| Compound | Symmetry | Theory | Vacuum work function [eV] |
|---|---|---|---|
| GaNbTiC(101̄0) | P6₃mc | ML-r2SCAN meta-GGA | 4.1 |
| PdRuSi₂(011) | Pmma | ML-r2SCAN meta-GGA | 4.9 |